Surrogate-model predictions for known or invented materials

formula & space group & method & ε$_s$ \\
\hline
Y$_8$Mg$_3$ZnTe$_{12}$O$_4$ & Amm2 & ML-r2SCAN & 19 \\